crystal, functional, remark, n-type Schottky barrier [eV]
WIr in contact with β-Ga2O3(001), ML-r²SCAN with HSE06 band edges, this method failed a lab check, 0.6
TaMoN in contact with 6H-SiC(000-1), ML-r²SCAN with HSE06 band edges, this method failed a lab check, 1.1
SrSi in contact with AlGaN2(000-1), ML-r²SCAN with HSE06 band edges, this method failed a lab check, 2.3
NiSb in contact with 4H-SiC(0001), ML-r²SCAN with HSE06 band edges, this method failed a lab check, 1.2
TiSi in contact with 6H-SiC(000-1), ML-r²SCAN with HSE06 band edges, this method failed a lab check, 0.9
YCu2 in contact with 4H-SiC(0001), ML-r²SCAN with HSE06 band edges, this method failed a lab check, 1.3
Rh2Sn in contact with AlGaN2(10-10), ML-r²SCAN with HSE06 band edges, this method failed a lab check, 2.3
Pt3In on InGaP2(001), ML-r²SCAN with HSE06 band edges, this method failed a lab check, 0.9
LuSi in contact with c-BN(110), ML-r²SCAN with HSE06 band edges, this method failed a lab check, 2.9
Ti2Pd3 in contact with InP(001), ML-r²SCAN with HSE06 band edges, this method failed a lab check, 0.4
ZrAs in contact with 4H-SiC(0001), ML-r²SCAN with HSE06 band edges, this method failed a lab check, 1.3
NbSn2 in contact with InAlP2(001), ML-r²SCAN with HSE06 band edges, this method failed a lab check, 1.2
CuAl in contact with AlAs(001), ML-r²SCAN with HSE06 band edges, this method failed a lab check, 0.9
V2AlC in contact with β-Ga2O3(001), ML-r²SCAN with HSE06 band edges, this method failed a lab check, 0.0
CoAs in contact with β-Ga2O3(-201), ML-r²SCAN with HSE06 band edges, this method failed a lab check, 0.9
Mo3Ge on ZnSe(001), ML-r²SCAN with HSE06 band edges, this method failed a lab check, 1.2